BaAuON (Pmc2₁)
functional: ML-r2SCAN with spin–orbit coupling
r2SCAN gap with the coupling: 1.07 eV

Ga2Se5 (Pnn2)
functional: ML-r2SCAN with spin–orbit coupling
r2SCAN gap with the coupling: 1.47 eV